README: all listed values are machine-learned estimates of what the stated method would give and should not be cited as calculations or measurements. Some random noise has been added.

Surrogate HSE06 puts the binding energy (positive if they attract) (between neutral defects) for a Si–Na defect pair (Si_{Ge}–Na_{Ge}) in Ge at about 0.47 eV.
For a system consisting of the Hfᵢ-Niᵢ complex in zircon-type hafnium(IV) silicate, the surrogate HSE06 pair binding energy (energy released on pairing) for neutral pair from neutral constituents is 0.8 eV.
If surrogate r2SCAN+rVV10 is used for Cu(111) on TiN(001) with an amount of C equivalent to 0.46 ML where the two meet (remark: this method has passed no lab check, and failed one on pairs that react), the resulting work of separation (relaxed, with the impurity staying on whichever surface gives the lower energy) is 1.7 J/m^2.
The surrogate HSE06 result for the incremental interstitial binding energy of an interstitial Sc atom attached to a single B2V defect in diamond cubic Si (Fd-3m) (remark: all defects neutral) is about 4.27 eV.
What does surrogate r2SCAN+rVV10 give for the relaxed work of adhesion of Pb(001) on LiNbO$_3$(11$\bar{2}$0) with an amount of O equivalent to 1.29 ML where the two meet (remark: this method failed a lab check: a work of adhesion's change between two substrates)? 0.36 J/m^2.
[surrogate HSE06] The binding energy (positive if they attract) (between neutral defects) for the platinum interstitial complexed with the carbon interstitial (Pt_i–C_i) in zinc-blende SiGe (an ordered alloy) is 0.9 eV.
Note on the Sc_i defect at an interface site in the VRh$_3$/SiGe(100) stack (remark: an idealized interface): segregation energy (negative when the best interface site is more stable than a site inside the semiconductor) with surrogate r2SCAN is -3.78 eV.
The predicted binding energy (positive if they attract) (between neutral defects) for a substitutional Fe impurity complexed with C in an interstitial position (Fe_Ge–C_i) in diamond-cubic germanium (Fd-3m), using surrogate HSE06, is about 2.19 eV.
Surrogate HSE06 | a single NSbV defect in diamond-cubic Ge | overall cluster binding energy (all species neutral, positive when more stable than the fully separated parts) | 2.9 eV
Next is the Ag(111)/SnO$_2$(100) interface after the addition of a sheet density of 7.9e14 O atoms per cm² (remark: not checked against measurements), where surrogate r2SCAN puts the work of adhesion (energy per area to part the interface into relaxed surfaces, leaving the impurity where the energy is lower) at about 0.5 J/m^2.
The surrogate HSE06 value of the Eb (neutral defects, isolated defects minus complex) for a Ru–Mo defect pair (Ruᵢ–Mo_Ga) in zincblende gallium monophosphide (F-43m, cubic) is about 1.29 eV.
In surrogate r2SCAN, the segregation energy (dopant energy at the best interface site minus that inside the semiconductor) associated with Ta at an interstitial site at the interface of Ge(100) with an overlayer of alpha-FeSi$_2$ (tetragonal) (remark: an idealized interface) is -4.06 eV.
Result for the Ta_i–Cu_Al center in theta-Al2O3, surrogate HSE06 level, pair binding energy (positive if bound) for neutral defects: about 7.5 eV.
The surrogate HSE06 data give the E_bind (energy released on pairing) for neutral defects for a complex of an aluminum-for-silicon substitution and aluminum in an interstitial position in zinc blende Si0.5Ge0.5 (an ordered alloy) as 1.68 eV.
Surrogate HSE06 | the (Nb_i + Cr_i) complex in rutile germanium oxide | binding energy of the complex for neutral defects (positive means attraction) | 0.77 eV
System: a chlorine–boron defect pair (Cl_O–Bᵢ) in ceria (CeO₂) (Fm-3m); functional: surrogate HSE06; association energy for neutral defects (positive if bound): 0.1 eV.
With the surrogate r2SCAN functional, the dopant segregation energy (best interface site relative to the semiconductor interior, negative if the interface is preferred) for C occupying one Si site at the boundary between Si(100) and a film of Ca (remark: an idealized interface) works out to -0.67 eV.
The surrogate r2SCAN+rVV10 value of the relaxed film-substrate work of separation for Ag(111) on OsO$_2$(101) with F at an areal density of 10.2 nm^-2 between them (remark: this method has passed no lab check, and failed one on pairs that react) is 2.2 J/m^2.
